Estimates for ideal, clean interfaces

Within estimated r²SCAN+rVV10, a film of P6/mmm VB2(10-11) on Pbca ZnSb(010) (remark: this method failed a lab check: work of separation) is found to have a W_sep of 1.5 J/m2. Within estimated r²SCAN+rVV10, a film of P63/mmc CrSb(10-10) on P4/mmm CoPt(001) is found to have a W_sep of 4 J/m2. Within estimated r²SCAN+rVV10, a film of P4/nmm LaSF(001) on Pm-3m CsCl(110) is found to have a W_sep of 0.3 J/m2. a film of Pnna BiTaO4(010) on R-3m RbErS2(10-14) was studied in estimated r²SCAN+rVV10, where its W_sep equals 0.5 J/m2. P63/mmc Tl(0001) on Pm-3m MgPd(100) was studied in estimated r²SCAN+rVV10, where its W_sep equals 2.2 J/m2. Within estimated r²SCAN+rVV10, Pb-terminated tetragonal perovskite-type PbTiO3(100) covered by Be(0001) (remark: this method failed a lab check: a work of adhesion's change between two substrates) is found to have a W_sep of 0.6 J/m2. a film of Pnnm CrB4(001) on P6/mmm La10Si8O3(10-10) was studied in estimated r²SCAN+rVV10, where its W_sep equals 2.8 J/m2. Within estimated r²SCAN+rVV10, TiAl(101) on LiGaO2(010) (β-NaFeO2 structure) (remark: this method failed a lab check: a work of adhesion's change between two substrates) is found to have a W_sep of 2.3 J/m2. Within estimated r²SCAN+rVV10, a film of Pm-3m ScRh3(100) on P4/mmm TiAlN2(001) [rock salt (100)] is found to have a W_sep of 3.7 J/m2. Within estimated r²SCAN+rVV10, Pnma NiGe(101) on P63mc CdBr2(0001) (remark: this method failed a lab check: work of separation) is found to have a W_sep of 0.3 J/m2. Within estimated r²SCAN+rVV10, a film of Fm-3m Pt(100) on P-3m1 NiTe2(0001) is found to have a W_sep of 2.5 J/m2. a film of P42/mnm MgF2(110) on R-3m NaLuS2(0001) was studied in estimated r²SCAN+rVV10, where its W_sep equals 0.5 J/m2. Within estimated r²SCAN+rVV10, a film of Fm-3m Ag(100) on I-42d CuAlS2(110) (remark: this method failed a lab check: work of separation) is found to have a W_sep of 0.9 J/m2. a film of Fm-3m Pt(100) on P4/nmm LaOF(101) was studied in estimated r²SCAN+rVV10 (remark: this method failed a lab check: work of separation), where its W_sep equals 1.3 J/m2. Within estimated r²SCAN+rVV10, a film of F-43m CdS(110) on P63/mmc MoS2(0001) is found to have a W_sep of 0.3 J/m2. P3121 IrGe4(10-11) on P-4m2 InGaAs2(100) [zincblende (110)] was studied in estimated r²SCAN+rVV10 (remark: this method failed a lab check: work of separation), where its W_sep equals 1 J/m2. a film of Cmcm YSi(001) on Fd-3m ZrW2(100) was studied in estimated r²SCAN+rVV10, where its W_sep equals 3.4 J/m2. a film of I-42d CdSnP2(110) on Fm-3m Mg2Sn(110) was studied in estimated r²SCAN+rVV10, where its W_sep equals 1.1 J/m2. a film of Cmc21 ZrGeTe4(010) on P21/c Pb2O3(100) was studied in estimated r²SCAN+rVV10, where its W_sep equals 0.4 J/m2. a film of Pm-3m BaZrO3(100) on I4/mmm Sr4As2O(001) was studied in estimated r²SCAN+rVV10, where its W_sep equals 1.4 J/m2. a film of P63/mcm Ti5Si3(10-10) on I-42d ZnSnSb2(110) was studied in estimated r²SCAN+rVV10 (remark: this method failed a lab check: work of separation), where its W_sep equals 2.3 J/m2. a film of P212121 As2O5(100) on I4/mmm Ba2PbO4(001) was studied in estimated r²SCAN+rVV10, where its W_sep equals 1.4 J/m2. Within estimated r²SCAN+rVV10, a film of P63/mcm Zr5Si3(10-10) on Pnma LaInO3(100) (remark: this method failed a lab check: work of separation) is found to have a W_sep of 3.3 J/m2. Within estimated r²SCAN+rVV10, P41212 SiO2(001) on R-3c InBO3(10-14) is found to have a W_sep of 1.8 J/m2.